Output of a DFT surrogate for known or invented materials

We ran ML-r2SCAN+rVV10 on TaTe2 (2L) (remark: this method failed a lab check) and found that its work of separation is 0.413 J/m^2.
We ran ML-r2SCAN+rVV10 on FeS (2L) (remark: this method failed a lab check) and found that its work of separation is 0.329 J/m^2.
We ran ML-r2SCAN+rVV10 on LiTeO3 (2L) (remark: this method failed a lab check) and found that its work of separation is 0.467 J/m^2.
We ran ML-r2SCAN+rVV10 on 2L-SbBr3 (SG 12) (remark: this method failed a lab check) and found that its work of separation is 0.188 J/m^2.
We ran ML-r2SCAN+rVV10 on bilayer FeOCl (remark: this method failed a lab check) and found that its work of separation is 0.222 J/m^2.
When MnSb2F12 (2L) is calculated with ML-r2SCAN+rVV10 (remark: this method failed a lab check), the work of separation is 0.279 J/m^2.
We ran ML-r2SCAN+rVV10 on 2L-CuAsP2Se6 (SG 148) (remark: this method failed a lab check) and found that its work of separation is 0.281 J/m^2.
When LaSiBr (2L) is calculated with ML-r2SCAN+rVV10 (remark: this method failed a lab check), the work of separation is 0.242 J/m^2.
When bilayer CrSe is calculated with ML-r2SCAN+rVV10 (remark: this method failed a lab check), the work of separation is 0.410 J/m^2.
When bilayer NiS2 is calculated with ML-r2SCAN+rVV10 (remark: this method failed a lab check), the work of separation is 0.448 J/m^2.
We ran ML-r2SCAN+rVV10 on NiTe (2L) (remark: this method failed a lab check) and found that its work of separation is 0.607 J/m^2.
We ran ML-r2SCAN+rVV10 on Na2Pt(OH)6 (2L) (remark: this method failed a lab check) and found that its work of separation is 0.620 J/m^2.
When CaN3H3O3 (2L) is calculated with ML-r2SCAN+rVV10 (remark: this method failed a lab check), the work of separation is 0.467 J/m^2.
When NiGa2S4 (2L) is calculated with ML-r2SCAN+rVV10 (remark: this method failed a lab check), the work of separation is 0.271 J/m^2.
We ran ML-r2SCAN+rVV10 on LaCu2S4 (2L) (remark: this method failed a lab check) and found that its work of separation is 0.400 J/m^2.
When TaBr (2L) is calculated with ML-r2SCAN+rVV10 (remark: this method failed a lab check), the work of separation is 0.308 J/m^2.
When SnSbO3F (2L) is calculated with ML-r2SCAN+rVV10 (remark: this method failed a lab check), the work of separation is 0.421 J/m^2.
We ran ML-r2SCAN+rVV10 on NbGeSe3 (2L) (remark: this method failed a lab check) and found that its work of separation is 0.317 J/m^2.
We ran ML-r2SCAN+rVV10 on MnAs2Se4 (2L) (remark: this method failed a lab check) and found that its work of separation is 0.307 J/m^2.
We ran ML-r2SCAN+rVV10 on RhBr3 (2L) (remark: this method failed a lab check) and found that its work of separation is 0.227 J/m^2.
When Sn2Bi2S5 (2L) is calculated with ML-r2SCAN+rVV10 (remark: this method failed a lab check), the work of separation is 0.293 J/m^2.
When bilayer ScP2S7 is calculated with ML-r2SCAN+rVV10 (remark: this method failed a lab check), the work of separation is 0.221 J/m^2.
When V2AgS4 (2L) is calculated with ML-r2SCAN+rVV10 (remark: this method failed a lab check), the work of separation is 0.438 J/m^2.
When CaZnTa2Se6 (2L) is calculated with ML-r2SCAN+rVV10 (remark: this method failed a lab check), the work of separation is 0.333 J/m^2.